Surrogate-model predictions

surrogate HSE06 run on wurtzite ZnO (space group P63mc), S on O's site next to Ta on Zn's site finished: energy gain upon S_O(0) + Ta_Zn(+1) → S_O–Ta_Zn(+1) = -0.01 eV
surrogate HSE06 run on monoclinic HfO2, lutetium replacing a hafnium atom paired with an extra, interstitial oxygen atom finished: energy gain upon Lu_Hf(-1) + O_i(0) → Lu_Hf–O_i(-1) = 0.3 eV
estimated HSE06 run on Si2N2O (space group Cmc21), vacancy on the nitrogen site beside iron in place of one silicon atom finished: binding energy (positive if they attract) (Fermi level at the valence band's top) = 1.68 eV
ML-predicted HSE06 run on bixbyite Sc2O3, nearest-neighbor pair of interstitial H and a Sn atom occupying a Sc site (remark: shallow levels aren't counted) finished: 0/-2 ionization level above the VBM = 4.72 eV
ML-HSE06 run on wurtzite BeO (space group P63mc), 1NN complex of P substituting for Be with the H_i defect finished: complex binding energy, P_Be(+1) + H_i(+1) → P_Be–H_i(+2) = 0.18 eV
ML-HSE06 run on cubic diamond (C), substitutional Ga on the C sublattice next to N in place of one C atom finished: binding energy (positive if they attract) (Fermi level at mid-gap) = 3.02 eV
ML-HSE06 run on wurtzite GaN, interstitial Co next to interstitial Ga finished: energy gain upon Co_i(+1) + Ga_i(+1) + e⁻ → Co_i–Ga_i(+1) = 0.46 eV
ML-HSE06 hybrid DFT run on zinc-blende SiGe, complex formed by Ge-site Be and Si-site vanadium, ordered mixed crystal (remark: shallow levels aren't counted) finished: (-1/-2) level relative to the valence band maximum = 0.92 eV
ML-estimated HSE06 run on 2H-WSe2, Sc on W's site next to Sr on W's site (remark: shallow levels aren't counted) finished: transition level above valence band (+1/0) = 0.19 eV
ML-predicted HSE06 run on α-quartz SiO2, K_i interstitial beside a silicon vacancy (remark: shallow levels aren't counted) finished: E(+1/0) − E_VBM = 2.05 eV
estimated r2SCAN run on GaAs (space group F-43m), Co interstitial carrying total charge +2, zinc-blende finished: long-range migration barrier = 0.55 eV
estimated HSE06 run on tetragonal SnO, C-on-Sn substitution in the first coordination shell of the Na_Sn substitutional defect finished: association energy for C_Sn(+2) + Na_Sn(-1) → C_Sn–Na_Sn(+1) = 1.05 eV
ML-estimated HSE06 run on bixbyite Y2O3, Si occupying one Y site adjacent to one Cl atom in place of a host O atom (remark: shallow levels aren't counted) finished: ε(-2/-3) above the valence band maximum = 5.56 eV
ML-r2SCAN run on GaSb (space group F-43m), 0 state of Mn_i, zinc-blende finished: migration barrier = 0.4 eV
ML-predicted HSE06 run on h-BN, Al on B's site next to interstitial Co finished: binding energy of the pair in charge state +1 = 0.52 eV
ML-estimated HSE06 run on 4H-SiC (space group P63mc), complex of Sb substituting for Si and a Co_i interstitial finished: Fermi-level-dependent binding energy at mid-gap = -0.55 eV